Surrogate-model predictions

[ML-HSE06] diamond cubic Si [Fd-3m], Pd_Si-Te_Si complex: binding energy (positive if they attract) (Fermi level at the conduction band's bottom) = 1.36 eV
[estimated HSE06] monoclinic ZrO2, vacancy on the Zr sublattice as a nearest neighbour of a vacant Zr site (remark: shallow levels aren't counted): charge transition level (-4/-6) below the conduction band minimum = 2.5 eV
[ML-HSE06] alpha-Al2O3 [R-3c], complex of calcium substituting for aluminum and lithium replacing an aluminum atom: E_B (neutral) = 1.48 eV
[ML-HSE06] 4H-SiC [P63mc], nearest-neighbour configuration of H substituting for C and the Al_Si substitutional defect: binding energy, neutral complex from neutral partners = 1.9 eV
[surrogate HSE06] α-GaN, sodium on the gallium site beside cadmium on the gallium site: binding energy of the -1 complex = 0.31 eV
[estimated HSE06] polar orthorhombic HfO2, F replacing an O atom next to interstitial Cr: binding energy (attraction positive) for F_O(-1) + Cr_i(-4) → F_O–Cr_i(-5) = 0.77 eV
[ML-predicted HSE06] β-Ga2O3 [C2/m], zirconium in place of one gallium atom beside niobium replacing a gallium atom: binding energy associated with Nb_Ga(0) + Zr_Ga(+1) → Nb_Ga–Zr_Ga(+1) = 0.15 eV
[ML-predicted HSE06] hexagonal La2O3 [P-3m1], As on the La site next to F substituting for O: fixed-charge binding energy (q = -5) = 1.02 eV
[estimated HSE06] 2H-MoS2, one Zn atom in place of a host Mo atom with Nb substituting for Mo as its nearest neighbour (remark: shallow levels aren't counted): -1/-2 level relative to the VBM = 0.72 eV
[ML-predicted HSE06] quartz (SiO2) [P3221], Fe_Si-N_O complex (remark: shallow levels aren't counted): thermodynamic charge transition level (+1/0) from the valence band = 1.4 eV
[ML-predicted HSE06] zinc-blende SiGe [F-43m], single Au atom replacing Ge directly beside Sb substituting for Ge, an ordered alloy (remark: shallow levels aren't counted): 0/-1 level, VBM-referenced = 0.72 eV
[estimated HSE06] rutile TiO2, Mo on Ti's site next to Mo on Ti's site: binding energy of the pair in charge state +4 = -0.05 eV
[ML-HSE06] zinc-blende GaAs, B_Ga substitutional defect adjacent to substitutional Ba on the Ga site: binding energy (positive if they attract) (between neutral defects) = 0.55 eV
[ML-estimated HSE06] Hf0.5Zr0.5O2 in hafnia's polar orthorhombic form, with Hf and Zr in alternate (001) planes, Y at a site normally held by Hf in the first coordination shell of Be at a site normally held by Zr (remark: shallow levels aren't counted): transition level above valence band (-1/-3) = 1.8 eV
[surrogate HSE06] β-Si3N4, nearest-neighbor pair of an extra, interstitial Li atom and Mg on the Si site: binding energy associated with Mg_Si(0) + Li_i(+1) → Mg_Si–Li_i(+1) = 0.54 eV
[ML-HSE06] cubic diamond (C), first-neighbour pair formed by the Sc_C substitutional defect and H at an interstitial site: neutral complex dissociation energy = 3.27 eV
[ML-HSE06] tetragonal SrTiO3 [I4/mcm], Al on Ti's site next to Mg on Ti's site: neutral complex dissociation energy = 0.54 eV
[estimated HSE06] bixbyite In2O3, Zr substituting for In and one Cl atom in place of a host O atom side by side: neutral binding energy = -0.59 eV
[surrogate HSE06] romarchite (SnO), nearest-neighbor pair of a fluorine interstitial and a Cd_Sn substitution: binding energy of the complex formed via Cd_Sn(0) + F_i(-1) → Cd_Sn–F_i(-1) = 0.33 eV
[ML-HSE06] AlN [P63mc], Sb migration by the interstitial mechanism, wurtzite, charge +1: migration barrier = 1.68 eV
[ML-predicted HSE06] rutile SnO2 [P42/mnm], Zn_Sn-F_i pair (remark: shallow levels aren't counted): transition level below conduction band (0/-1) = 1.92 eV
[ML-predicted HSE06] diamond-cubic Ge [Fd-3m], nearest-neighbor pair of a S_Ge substitution and Mg at a Ge site: binding energy of the neutral pair = 2.71 eV